These calculated values have been blurred a little, so none is exact.

If approximate r2SCAN (VASP, unrelaxed, cells: 4, k points: 2) is used for Si0.5Ge0.5 contacted by an amorphous Ti0.33(Si,Ge)0.67 film containing arsenic on germanium site 5 (adjacent to 5 Ti, 1 Ge and 1 Si, sample 2), the resulting shift of the electron barrier is -0.2 eV.
In the case of a-ZrO2 with a NiRe metal gate (remark: a learned potential made the glass), the unrelaxed work of separation from approximate DFT-r2SCAN is about 2.31 J/m².
Method: approximate DFT-HSE06; property: transition level above valence band (-1/-4); structure: the V_O-B_Si associate in hafnon (hafnium silicate) (remark: B_Si–v_O(-4) has rearranged away from the named sites; some electrons of B_Si–v_O(-4) may be the host's own; B_Si–v_O(-4) may not be converged); value: 6.54 eV.
At the approximate HSE06+SOC level, the electron barrier from the first layer into the second for the interface of AlN with AlxGa1−xN (x = 0.5), (0001) orientation, at the in-plane lattice constant of Al0.8125Ga0.1875N is -0.7 eV.
In the approximate DFT-r2SCAN description of Cl on S's site next to O on S's site in 2H-WS2 (P63/mmc) (remark: at or just beyond a band edge in HSE06), the transition level above valence band (0/-1) is about 0.62 eV.
For the metastable transition level below conduction band (-1/-2) of the Sn_C-Sn_C associate in carbon (No. 227) (remark: Sn_C–Sn_C(-2) may not be converged), approximate DFT-HSE06 yields 1.1 eV.
For the O_S-Nb_W associate in 2H-tungsten disulfide, we find the approximate DFT-HSE06 binding energy (positive if they attract) (between neutral defects) to be about 0.07 eV.
The approximate DFT-r2SCAN result for the binding energy (positive if they attract) (C_N(-1) + O_N(+1) → C_N–O_N(0)) of the O_N-C_N associate in gallium nitride is about 0.5 eV.
Method: approximate DFT-r2SCAN; property: partition energy (inside Ge less inside Si0.25Ge0.75); structure: interstitial Na at the Ge/Si0.25Ge0.75(001) interface (sheet concentration of 1.59×10¹⁴ atoms/cm²) (remark: the alloy is an ordered stand-in); value: about 0.14 eV.
